Formula, Space group, Case, Theory, Remark, Result
In0.125Ga0.875As/AlAs0.875P0.125 heterojunction grown on InP(001), -, -, ML-HSE06 with spin–orbit coupling, this method failed a lab check, hole barrier from In0.125Ga0.875As into AlAs0.875P0.125 0.55 eV
β-Al0.75In0.25ScO3/β-Al1.25Ga0.75O3 heterojunction grown on β-Al0.75Ga1.25O3(010), -, -, an ML model of a dielectric-dependent hybrid with spin–orbit coupling, this method failed a lab check, electron barrier from β-Al0.75In0.25ScO3 into β-Al1.25Ga0.75O3 -0.07 eV
MgP2, "P4_32_12, tetragonal", "H interstitial defect (H_i), under the most favorable growth conditions for the defect", ML-r2SCAN with HSE06 band edges, further charges may be stable, formation energy with the Fermi level at midgap 1.49 eV
Zr2Ni(211)/Ba3P2O8(01-15), -, -, ML-r2SCAN+rVV10, this method failed a lab check, interface separation energy 1.32 J m⁻²